Properties predicted by machine learning for known or invented materials:

- a-Al$_{0.75}$Ta$_{0.15}$Si$_{0.1}$O$_{1.7}$: ML-r2SCAN+rVV10 (remark: a learned potential made the glass) formation energy -3.2 eV/atom